Estimates, from a fitted model

Gd₂ZnO₄? ML-estimated modulus of rigidity is 51 gigapascals.
Eu₂MgSn₂O₇ (P4̄2₁m, no. 113)? ML-estimated c lattice parameter is 5.9 ångströms.
La₂Li₀.₆Te₀.₄O₄? ML-estimated elastic constant C12 is 56 gigapascals.
Yb₁.₆₁Sc₀.₃₉Si₂O₇? ML-estimated thermal conductivity k is 0.0484 W/(cm K).